Neural-network predictions for possibly hypothetical materials (not first-principles results)

With ML-r2SCAN+rVV10 with HSE06 band edges, we obtain for the FeNi3(110) (Pm-3m)/AlN(0001)A (P63mc) interface (remark: this method failed a lab check) an E_F − E_v at the interface of 2.49 eV.
Calculations on the Fe3C(110) (Pnma)/LaCuO2(01-12) (R-3m) interface with ML-r2SCAN+rVV10 with HSE06 band edges (remark: this method failed a lab check) yield an E_F − E_v at the interface of 2.23 eV.
Calculations on the LuS(100) (Fm-3m)/CaWO4(101) (I41/a) interface with ML-r2SCAN+rVV10 with HSE06 band edges (remark: this method failed a lab check) yield an E_F − E_v at the interface of 5.18 eV.
Calculations on the Re(10-10) (P63/mmc)/AgGaS2(101) (I-42d) interface with ML-r2SCAN+rVV10 with HSE06 band edges (remark: this method failed a lab check) yield an E_F − E_v at the interface of 1.48 eV.
Calculations on the Rh2P(110) (Fm-3m)/RbErO2(10-14) (R-3m) interface with ML-r2SCAN+rVV10 with HSE06 band edges (remark: this method failed a lab check; 4f levels left out) yield an E_F − E_v at the interface of 2.63 eV.
With ML-r2SCAN+rVV10 with HSE06 band edges, we obtain for the LaBi(100) (Fm-3m)/Bi12SiO20(100) (I23) interface, coincidence cell 3 (remark: this method failed a lab check) an E_F − E_v at the interface of 2.87 eV.
With ML-r2SCAN+rVV10 with HSE06 band edges, we obtain for the LuIr2(111) (Fd-3m)/BiOBr(001) (P4/nmm) interface (remark: this method failed a lab check) an E_F − E_v at the interface of 3.18 eV.
With ML-r2SCAN+rVV10 with HSE06 band edges, we obtain for the V3Sb(110) (Pm-3n)/SrS(100) (Fm-3m) interface (remark: this method failed a lab check) an E_F − E_v at the interface of 3.09 eV.